Values estimated by a neural network for possibly hypothetical materials (not simulated directly)

When the (110) surface of NiAl3Si2 (Pbcn) is calculated with ML-RPBE, the H adsorption energy (RPBE) is -0.33 eV.
When the (411) Ca4Hg3Bi surface (I4/mmm) is calculated with ML-RPBE, the S adsorption energy (RPBE) is -1.91 eV.
When the (01-15) GdBe3As3 surface (R-3) is calculated with an ML model of the study of adsorption in HSE06+D4 (starting from r²SCAN's structures), the H adsorption energy (HSE06+D4) is 0.50 eV.
When the (101) surface of Cu2HgO3 (Pcca) is calculated with ML-r2SCAN meta-GGA, the CO adsorption energy (r2SCAN) is -0.84 eV.
We ran ML-RPBE on the (10-10) surface of HfNbSe (P63/mmc) and found that its H adsorption energy (RPBE) is -0.83 eV.
When the (211) surface of FeIr4Zn3 (Im-3m) is calculated with ML-RPBE, the E_ads of CO (RPBE) is -2.12 eV.
When the (110) CoAl3Si2 surface (Pbcn) is calculated with ML-RPBE, the N adsorption energy (RPBE) is -1.00 eV.
When the (010) surface of MnTe5 (Cmcm) is calculated with ML-r2SCAN meta-GGA, the CO adsorption energy (r2SCAN) is -0.10 eV.
When the (10-1) TiMo3As4 surface (Pm) is calculated with an ML model of the study of adsorption in HSE06+D4 (starting from r²SCAN+rVV10's structures), the S adsorption energy (HSE06+D4) is -2.16 eV.
When the (10-12) surface of Sc3Zr2B8Bi2 (P-6m2) is calculated with an ML model of the study of adsorption in HSE06+D4 (starting from r²SCAN's structures), the O adsorption energy (HSE06+D4) is -2.39 eV.
When the (10-1) ZrNbMn4 surface (C2/m) is calculated with ML-RPBE, the E_ads of CO (RPBE) is -2.16 eV.
When the (0001) Zn3MgS4 surface (R3m) is calculated with an ML model of the study of adsorption in HSE06+D4 (starting from r²SCAN's structures), the H adsorption energy (HSE06+D4) is 1.65 eV.
We ran ML-RPBE on the (0001) SSiTe3 surface (R-3) and found that its H adsorption energy (RPBE) is 1.02 eV.
When the (100) Sc5Si2Se2 surface (Cmce) is calculated with ML-r2SCAN meta-GGA, the r2SCAN-calculated oxygen adsorption energy ΔE_O is -2.83 eV.
We ran ML-r2SCAN meta-GGA on the (114) surface of Ca5Pt2Ga (I4/mcm) and found that its r2SCAN-calculated fluorine adsorption energy ΔE_F is -3.18 eV.
We ran ML-RPBE on the (100) ScTa3N4 surface (I4/mmm) and found that its H adsorption energy (RPBE) is -0.38 eV.
We ran ML-RPBE on the (101) surface of Ti2RuO6 (Pnnm) and found that its O adsorption energy (RPBE) is 2.02 eV.
When the (100) Hf7NbO8 surface (Fm-3m) is calculated with an ML model of the study of adsorption in HSE06 (starting from r²SCAN's structures), the hybrid-DFT (HSE06) adsorption energy for *C is 0.92 eV.
We ran ML-r2SCAN meta-GGA on the (100) HfCo2Ir surface (P4/mmm) and found that its r2SCAN-calculated hydrogen adsorption energy ΔE_H is -0.87 eV.
We ran ML-r2SCAN meta-GGA on the (110) LaMgAgAl surface (F-43m) and found that its OH adsorption energy (r2SCAN) is -2.08 eV.
We ran an ML model of the study of adsorption in HSE06 (starting from r²SCAN's structures) on the (112) surface of PdAl2SiC (Cmcm) and found that its hybrid-DFT (HSE06) adsorption energy for *H is -0.77 eV.
When the (111) Ti2Rh6B surface (Fm-3m) is calculated with ML-r2SCAN meta-GGA, the r2SCAN-calculated fluorine adsorption energy ΔE_F is -1.45 eV.
We ran an ML model of the study of adsorption in HSE06+D4 (starting from r²SCAN's structures) on the (100) surface of Ca3Ir2Si5 (P21/c) and found that its HSE06-D4 adsorption energy of HCOO is -3.22 eV.
We ran ML-RPBE on the (101) RhAl surface (P4/mmm) and found that its H adsorption energy (RPBE) is -0.31 eV.
When the (001) surface of Ba4P2Te (Pnma) is calculated with ML-RPBE, the H adsorption energy (RPBE) is 0.14 eV.
We ran ML-r2SCAN meta-GGA on the (111) GeZrO4 surface (Pnna) and found that its r2SCAN-calculated hydrogen adsorption energy ΔE_H is 0.02 eV.
When the (100) surface of SrTb2S4 (Pnma) is calculated with an ML model of the study of adsorption in HSE06+D4 (starting from r²SCAN's structures), the O adsorption energy (HSE06+D4) is 1.42 eV.
We ran ML-RPBE on the (001) Zr2IrPt surface (Amm2) and found that its O adsorption energy (RPBE) is -1.50 eV.
When the (001) surface of Ti2VMo7Au2N4 (P2/m) is calculated with ML-RPBE, the C adsorption energy (RPBE) is 3.73 eV.
When the (010) CaGe3 surface (Cmcm) is calculated with ML-RPBE, the E_ads of OH (RPBE) is -1.18 eV.
We ran ML-r2SCAN meta-GGA on the (112) Rh2ScZn surface (I4/mmm) and found that its r2SCAN-calculated hydrogen adsorption energy ΔE_H is -0.91 eV.
We ran ML-r2SCAN meta-GGA on the (20-1) V6CoIr5 surface (C2/m) and found that its r2SCAN-calculated fluorine adsorption energy ΔE_F is -1.82 eV.